A fitted model's guesses for known or invented materials.

[ML-r2SCAN] La3N4H3 (space group No. 10), neutral vacancy on the nitrogen sublattice, nitrogen chemical potential at its upper limit: ΔEf = 0.93 eV
[ML-r2SCAN+U] ZrMn3Bi2Pd2O14 (space group No. 5), neutral vacancy on the oxygen sublattice, oxygen chemical potential at its upper limit: ΔEf = 1.70 eV
[ML-r2SCAN] Cs11La13C2Sb3O20 (space group Pm), neutral La vacancy, La-rich: ΔEf = 2.89 eV
[ML-r2SCAN+rVV10] Cd2GeTe4 (space group No. 82), neutral vacancy on the tellurium sublattice, tellurium chemical potential at its upper limit: ΔEf = 1.68 eV
[ML-r2SCAN] Zr4TiN4 (space group No. 87), neutral vacancy on the nitrogen sublattice, nitrogen chemical potential at its upper limit: ΔEf = 3.89 eV
[ML-r2SCAN] BaMnRuO6 (space group P312), neutral Ru vacancy, Ru-rich: ΔEf = 7.03 eV
[ML-r2SCAN+U] Sr13Nd3Al8Mo8O48 (space group No. 216), neutral vacancy on the oxygen sublattice, oxygen chemical potential at its upper limit: ΔEf = 5.09 eV
[ML-r2SCAN] C4H8N4 (space group No. 14), neutral vacancy on the nitrogen sublattice, nitrogen chemical potential at its upper limit: ΔEf = 1.75 eV
[ML-r2SCAN+rVV10] CaZnTe2 (space group No. 122), neutral vacancy on the tellurium sublattice, tellurium chemical potential at its upper limit: ΔEf = 3.11 eV
[ML-r2SCAN] Zr2GeC (space group No. 194), neutral vacancy on the carbon sublattice, carbon chemical potential at its upper limit: ΔEf = 3.24 eV
[ML-r2SCAN] CaCu9In2 (space group No. 166), neutral vacancy on the indium sublattice, indium chemical potential at its upper limit: ΔEf = 1.54 eV
[ML-PBEsol] LaScCu2 (space group No. 123), neutral vacancy on the scandium sublattice, scandium chemical potential at its upper limit: ΔEf = 1.96 eV
[ML-r2SCAN] La3Rh2Ir (space group No. 12), neutral vacancy on the iridium sublattice, iridium chemical potential at its upper limit: ΔEf = 1.50 eV
[ML-r2SCAN+rVV10] La4BiSb2 (space group No. 122), neutral vacancy on the bismuth sublattice, bismuth chemical potential at its upper limit: ΔEf = 3.92 eV
[ML-r2SCAN] MgAuZn2 (space group No. 63), neutral vacancy on the magnesium sublattice, magnesium chemical potential at its upper limit: ΔEf = 1.35 eV
[ML-r2SCAN] CoTi2WN5 (space group No. 31), neutral vacancy on the nitrogen sublattice, nitrogen chemical potential at its upper limit: ΔEf = 1.37 eV
[ML-r2SCAN] RbAu3In4 (space group No. 123), neutral vacancy on the rubidium sublattice, rubidium chemical potential at its upper limit: ΔEf = 1.95 eV
[ML-r2SCAN+rVV10] Li2BiSbTe4 (space group P2/m), neutral Te vacancy, Te-rich: ΔEf = 1.75 eV
[ML-r2SCAN] Ni4La11 (space group No. 2), neutral vacancy on the nickel sublattice, nickel chemical potential at its upper limit: ΔEf = 0.90 eV
[ML-r2SCAN] ScMgHfFe (space group No. 99), neutral vacancy on the magnesium sublattice, magnesium chemical potential at its upper limit: ΔEf = 1.24 eV
[ML-r2SCAN] Ba2PbHfO6 (space group No. 148), neutral vacancy on the oxygen sublattice, oxygen chemical potential at its upper limit: ΔEf = 3.01 eV
[ML-r2SCAN] TiTaN2 (space group No. 123), neutral vacancy on the nitrogen sublattice, nitrogen chemical potential at its upper limit: ΔEf = 1.49 eV
[ML-r2SCAN] EuHgSn (space group No. 186), neutral vacancy on the europium sublattice, europium chemical potential at its upper limit: ΔEf = 2.20 eV
[ML-r2SCAN] CaAlN (space group P4/nmm), neutral Ca vacancy, Ca-rich: ΔEf = 3.27 eV